Estimates for ideal, clean interfaces

At the ML-predicted r²SCAN+rVV10 level, the cubic YH2(110)/orthorhombic BiVO4(010) interface (remark: this method failed a lab check: work of separation) shows a separation work of 1.89 J/m2.
According to ML-predicted r²SCAN+rVV10, Im-3m Ta(111) on P-3m1 Mg3Sb2(10-11) (remark: this method failed a lab check: work of separation) has a separation work of 2.24 J/m2.
At the ML-predicted r²SCAN+rVV10 level, the cubic Ba3SnO(110)/rhombohedral Y2C(0001) interface shows a separation work of 0.63 J/m2.
At the ML-predicted r²SCAN+rVV10 level, Ce(111) bonded to rock salt-structured MgO(001) (remark: this method failed a lab check: a work of adhesion's change between two substrates) shows an ideal work of separation (W_sep) of 0.95 J/m2.
According to ML-predicted r²SCAN+rVV10, Cmcm ScGe(010) on R-3m NiCl2(0001) (remark: this method failed a lab check: work of separation) has a separation work of 0.4 J/m2.
At the ML-predicted r²SCAN+rVV10 level, the cubic Pt(100)/cubic RuTe2(110) interface (remark: this method failed a lab check: work of separation) shows a separation work of 2.69 J/m2.
According to ML-predicted r²SCAN+rVV10, the hexagonal Tm(0001)/hexagonal NiSb(10-10) interface has a separation work of 2.92 J/m2.
According to ML-predicted r²SCAN+rVV10, the cubic ScAl3(111)/cubic Co(111) interface has a separation work of 3.56 J/m2.
At the ML-predicted r²SCAN+rVV10 level, the rhombohedral PtCoO2(0001)/cubic Cr(111) interface shows a separation work of 5.62 J/m2.
According to ML-predicted r²SCAN+rVV10, Li(110) bonded to ilmenite-structured ZnTiO3(10−14) (remark: this method failed a lab check: a work of adhesion's change between two substrates) has an ideal work of separation (W_sep) of 1.92 J/m2.
At the ML-predicted r²SCAN+rVV10 level, the tetragonal Nb3B2(100)/cubic Sc3InN(110) interface shows a separation work of 3.39 J/m2.
According to ML-predicted r²SCAN+rVV10, the monoclinic Pt3Si(110)/hexagonal YB2(10-11) interface has a separation work of 3.53 J/m2.
At the ML-predicted r²SCAN+rVV10 level, the monoclinic LaVO4(001)/SiO2(100) (I-42d) interface shows a separation work of 1.87 J/m2.
According to ML-predicted r²SCAN+rVV10, the tetragonal AgInS2(110)/tetragonal MgSiAs2(110) interface has a separation work of 1.41 J/m2.
At the ML-predicted r²SCAN+rVV10 level, the cubic Cu(110)/tetragonal LaSF(101) interface (remark: this method failed a lab check: work of separation) shows a separation work of 1.2 J/m2.
At the ML-predicted r²SCAN+rVV10 level, the monoclinic Pd5B2(201)/orthorhombic Pd2B(010) interface shows a separation work of 3.27 J/m2.
According to ML-predicted r²SCAN+rVV10, the orthorhombic NiB(010)/orthorhombic BaGeO3(001) interface (remark: this method failed a lab check: work of separation) has a separation work of 0.73 J/m2.
According to ML-predicted r²SCAN+rVV10, the cubic CuAu3(110)/hexagonal PtSb(10-10) interface has a separation work of 2.12 J/m2.
At the ML-predicted r²SCAN+rVV10 level, C2/c Y2MoO6(010) on F-43m SiGe(110) shows a separation work of 1.67 J/m2.
At the ML-predicted r²SCAN+rVV10 level, Fd-3m YNi2(100) on C2/m TaSb2(20-1) shows a separation work of 2.5 J/m2.
At the ML-predicted r²SCAN+rVV10 level, the cubic ZnSe(110)/orthorhombic K2SO4(100) interface shows a separation work of 0.31 J/m2.
At the ML-predicted r²SCAN+rVV10 level, the cubic Li(111)/cubic Na(111) interface shows a separation work of 0.63 J/m2.
At the ML-predicted r²SCAN+rVV10 level, the cubic ScB12(110)/cubic LaNi2(110) interface shows a separation work of 4.45 J/m2.
At the ML-predicted r²SCAN+rVV10 level, the monoclinic Cu6Sn5(100)/cubic LuPd(100) interface shows a separation work of 2.71 J/m2.